Machine-learning estimates, not calculations

InGaZnO4 in P2/m, Na on Ga's site next to P on Zn's site, an ordered alloy by estimated DFT-HSE06 → binding energy (positive if they attract) (Fermi level at mid-gap) 2.28 eV
ordered Hf0.5Zr0.5O2 in Pc, copper diffusing interstitially, ordered ferroelectric, neutral by ML-predicted DFT-r2SCAN → migration barrier 1.36 eV
ceria (CeO2) in Fm-3m, In on Ce's site next to interstitial H by ML-predicted DFT-HSE06 (remark: shallow levels aren't counted) → transition level below conduction band (+2/+1) 2.99 eV
alpha-quartz silicon dioxide, defect pair of interstitial nitrogen and a fluorine-on-oxygen substitution (N_i–F_O) by ML-estimated DFT-HSE06 → binding energy (positive if they attract) (between neutral defects) 5.23 eV
MgO in Fm-3m, Cu on Mg's site next to interstitial Li by estimated DFT-HSE06 → binding energy (positive if they attract) (between neutral defects) 3.81 eV
zinc-blende ZnS in F-43m, defect pair of a sulfur vacancy and an yttrium-on-zinc substitution (VS–YZn) by ML-DFT-HSE06 (remark: shallow levels aren't counted) → transition level below conduction band (+1/0) 0.98 eV
monoclinic hafnia, defect pair of interstitial cobalt and a sulfur-on-oxygen substitution (Co_i–S_O) by ML-estimated DFT-HSE06 (remark: shallow levels aren't counted) → transition level above valence band (+6/+5) 0.9 eV
hexagonal La2O3 in P-3m1, interstitial Cl next to interstitial Ni by surrogate DFT-HSE06 → binding energy (positive if they attract) (between neutral defects) 0.83 eV
monoclinic zirconium dioxide, defect pair of a tungsten-on-zirconium substitution and a scandium-on-zirconium substitution (WZr–ScZr) by ML-DFT-HSE06 → binding energy (positive if they attract) (Sc_Zr(-1) + W_Zr(+1) → Sc_Zr–W_Zr(0)) 0.31 eV
wurtzite zinc(II) oxide in P63mc, defect pair of a native zinc interstitial and an indium-on-zinc substitution (Zn_i–In_Zn) by surrogate DFT-HSE06 → binding energy (positive if they attract) (In_Zn(+1) + Zn_i(+2) → In_Zn–Zn_i(+3)) -1.12 eV
ZB indium(III) phosphide, defect pair of a magnesium-on-indium substitution and a fluorine-on-phosphorus substitution (MgIn–FP) by ML-predicted DFT-HSE06 (remark: shallow levels aren't counted) → transition level below conduction band (0/-1) 0.11 eV
silicon carbide in P63mc, vacancy-mediated vanadium diffusion on the carbon sublattice, 4H, -1 charge state by estimated DFT-r2SCAN → migration barrier 4.48 eV